RhCu3Si4 (Pm) was studied in ML-r2SCAN, where its longitudinal speed of sound equals 6.22 km/s.

B₄Co₂Se (Immm) was studied in ML-r2SCAN, where its longitudinal speed of sound equals 6.76 km/s.

Y3InIr2SiZn2 (Amm2) was studied in ML-r2SCAN, where its longitudinal speed of sound equals 4.34 km/s.

Zn6Ga4Si5Pd6Rh9 (P-3m1) was studied in ML-r2SCAN, where its longitudinal speed of sound equals 5.25 km/s.